OK so NNiV has an ML-estimated isotropic shear modulus of 92 GPa.